Surrogate-model predictions for real and hypothetical materials

Calculations on O migration by the vacancy mechanism in Cs2Si2Ge3P4O20 [Cc] (charge: -2, path: the easiest) with ML-r²SCAN on a learned potential's paths yield a migration barrier of 1.0 eV.
With ML-HSE06 on a learned potential's paths, we obtain for Rb vacancy (V_Rb) diffusion in ClRbSe2Th [P2_1/m] (ion charge: 1, path: the easiest) a migration barrier of 0.6 eV.
With ML-r²SCAN on a learned potential's paths, we obtain for O vacancy (V_O) diffusion in NaO3Sb [R-3c] (ion charge: 2, path: the easiest) a migration barrier of 1.0 eV.
With ML-HSE06 on a learned potential's paths, we obtain for Co vacancy (V_Co) diffusion in As2Ba2Co [Ibam] (ion charge: 3, path: the easiest) a migration barrier of 1.5 eV.
With ML-r²SCAN on a learned potential's paths, we obtain for O migration by the vacancy mechanism in SrHfO3 [Pnma] (charge: -2, path: the easiest) a migration barrier of 0.6 eV.
With ML-r²SCAN on a learned potential's paths, we obtain for O vacancy (V_O) diffusion in La10O3Si8 [P6/mmm] (path: the easiest) a migration barrier of 2.2 eV.
Calculations on Li vacancy (V_Li) diffusion in B3Li2N3O [Pm] (ion charge: 2, path: the easiest) with ML-HSE06 on a learned potential's paths yield a migration barrier of 0.7 eV.
With ML-r²SCAN on a learned potential's paths, we obtain for B migration by the vacancy mechanism in MgReB4 [Pbam] (path: the easiest) a migration barrier of 1.3 eV.
With ML-r²SCAN on a learned potential's paths, we obtain for Na_i migration in B6BrNa2O10Rb [Pnma] (ion charge: 2, path: the easiest) a migration barrier of 0.6 eV.
With ML-r²SCAN+rVV10 on a learned potential's paths, we obtain for P vacancy (V_P) diffusion in P2PuRbS7 [P2_1/c] (ion charge: 2, path: the easiest) a migration barrier of 1.2 eV.
Calculations on Zn_i migration in CdTe8Zn7 [F-43m] (ion charge: 2, path: the easiest) with ML-r²SCAN on a learned potential's paths yield a migration barrier of 0.6 eV.
With ML-r²SCAN on a learned potential's paths, we obtain for Dy vacancy (V_Dy) diffusion in Dy2O5Si [P2_1/c] (ion charge: 3, path: the easiest) a migration barrier of 2.4 eV.
With ML-r²SCAN on a learned potential's paths, we obtain for Ta_i migration in HfTa2 [Fd-3m] (path: the easiest) a migration barrier of 0.4 eV.
Calculations on Hg migration by the vacancy mechanism in CaHgPo2 [R-3m] (path: the easiest) with ML-r²SCAN on a learned potential's paths yield a migration barrier of 0.5 eV.
With ML-r²SCAN on a learned potential's paths, we obtain for O vacancy (V_O) diffusion in AlBiO3 [C2/c] (ion charge: -2, path: the easiest) a migration barrier of 0.6 eV.
With ML-HSE06 on a learned potential's paths, we obtain for Se vacancy (V_Se) diffusion in CdMgNbSe4 [P-4m2] (ion charge: -2, path: the easiest) a migration barrier of 0.7 eV.
With ML-HSE06 on a learned potential's paths, we obtain for Li_i migration in As3Li4NbO12 [R3] (ion charge: 1, path: the easiest) a migration barrier of 0.6 eV.
With ML-r²SCAN on a learned potential's paths, we obtain for Ge vacancy (V_Ge) diffusion in AlGe2P [R3m] (ion charge: 2, path: the easiest) a migration barrier of 0.9 eV.
With ML-HSE06 on a learned potential's paths, we obtain for Sr vacancy (V_Sr) diffusion in CoO6SbSr2 [C2/m] (ion charge: 2, path: the easiest) a migration barrier of 2.8 eV.
Calculations on Cu migration by the interstitial mechanism in Cu2CoSnTe4 [I-42m] (charge: 1, path: the easiest) with ML-HSE06 on a learned potential's paths yield a migration barrier of 0.2 eV.
With ML-HSE06 on a learned potential's paths, we obtain for C vacancy (V_C) diffusion in C3O8Si [I-42m] (ion charge: 4, path: the easiest) a migration barrier of 1.9 eV.
With ML-r²SCAN on a learned potential's paths, we obtain for Al vacancy (V_Al) diffusion in Al49Bi2RhTi13 [P1] (path: the easiest) a migration barrier of 0.6 eV.
With ML-HSE06 on a learned potential's paths, we obtain for Hg vacancy (V_Hg) diffusion in HgP2 [P4_32_12] (ion charge: 2, path: the easiest) a migration barrier of 0.7 eV.
With ML-r²SCAN+U on a learned potential's paths, we obtain for O vacancy (V_O) diffusion in MgO [R-3m] (ion charge: 2, path: the easiest) a migration barrier of 1.9 eV.
With ML-HSE06 on a learned potential's paths, we obtain for In vacancy (V_In) diffusion in AlInMgO6Si [P2_1] (ion charge: 2, path: the easiest) a migration barrier of 2.3 eV.
With ML-r²SCAN on a learned potential's paths, we obtain for Li_i migration in LiO3Ta [R3c] (ion charge: 1, path: the easiest) a migration barrier of 0.8 eV.
With ML-HSE06 on a learned potential's paths, we obtain for O migration by the vacancy mechanism in Er2Be2GeO7 [P-421m] (charge: -2, path: the easiest) a migration barrier of 0.7 eV.
Calculations on Ag_i migration in AgInSe2 [R-3m] (path: the easiest) with ML-r²SCAN on a learned potential's paths yield a migration barrier of 0.1 eV.
Calculations on Zn vacancy (V_Zn) diffusion in O7P2Zn2 [C2] (ion charge: 2, path: the easiest) with ML-r²SCAN on a learned potential's paths yield a migration barrier of 0.8 eV.
With ML-HSE06 on a learned potential's paths, we obtain for Mg migration by the vacancy mechanism in Mg4Ru2O9 [P-3c1] (charge: 3, path: the easiest) a migration barrier of 1.2 eV.
Calculations on O vacancy (V_O) diffusion in O3Sc2 [Ia-3] (ion charge: -2, path: the easiest) with ML-HSE06 on a learned potential's paths yield a migration barrier of 0.9 eV.
With ML-HSE06 on a learned potential's paths, we obtain for Sr vacancy (V_Sr) diffusion in Pb2S5Sr [Cmce] (ion charge: 2, path: the easiest) a migration barrier of 1.3 eV.